# Properties predicted by machine learning for real and hypothetical materials

With ML-r2SCAN+rVV10, we obtain for Zn(0001) on top of W-terminated tungsten carbide-type WC(0001) (remark: this method failed a lab check) a work of adhesion (at most twice the metal's surface energy) of 1.13 J/m².
With ML-r2SCAN+rVV10, we obtain for Rh(001) on HfSi(210) (FeB structure) (remark: this method failed a lab check) a work of adhesion (at most twice the metal's surface energy) of 5.2 J/m².
Calculations on TiAl(101) on top of scheelite-type HfGeO4(112) with ML-r2SCAN+rVV10 (remark: this method failed a lab check) yield a work of adhesion (at most twice the metal's surface energy) of 2.73 J/m².
With ML-r2SCAN+rVV10, we obtain for CoAl(110) on NiSi2(111) (fluorite structure) (remark: this method failed a lab check) a work of adhesion (at most twice the metal's surface energy) of 2.98 J/m².
With ML-r2SCAN+rVV10, we obtain for CuZn(110) on top of rutile-type MgF2(101) (remark: this method failed a lab check) a work of adhesion (at most twice the metal's surface energy) of 0.433 J/m².
With ML-r2SCAN+rVV10, we obtain for Al(111) on top of lithium niobate-type LiTaO3(11−20) (remark: this method failed a lab check) a work of adhesion (at most twice the metal's surface energy) of 1.21 J/m².
With ML-r2SCAN+rVV10, we obtain for Ir(111) on OsO2(101) (rutile structure) (remark: this method failed a lab check) a work of adhesion (at most twice the metal's surface energy) of 2.47 J/m².
Calculations on Co(0001) on top of SiC(110) (zinc blende type) with ML-r2SCAN+rVV10 (remark: this method failed a lab check) yield a work of adhesion (at most twice the metal's surface energy) of 3.57 J/m².
With ML-r2SCAN+rVV10, we obtain for Bi(0001) on Sr-ended SrZrO3(010) (orthorhombic perovskite structure) (remark: this method failed a lab check) a work of adhesion (at most twice the metal's surface energy) of 0.379 J/m².
With ML-r2SCAN+rVV10, we obtain for Mo(110) on top of ThH2-type Pt2Si(101) (remark: this method failed a lab check) a work of adhesion (at most twice the metal's surface energy) of 3.89 J/m².
With ML-r2SCAN+rVV10, we obtain for Pd(111) on top of Y-terminated aluminium diboride-type YB2(11−21) (remark: this method failed a lab check) a work of adhesion (at most twice the metal's surface energy) of 3.55 J/m².
With ML-r2SCAN+rVV10, we obtain for V(110) on top of molybdenum disilicide-type WSi2(101) (remark: this method failed a lab check) a work of adhesion (at most twice the metal's surface energy) of 4.78 J/m².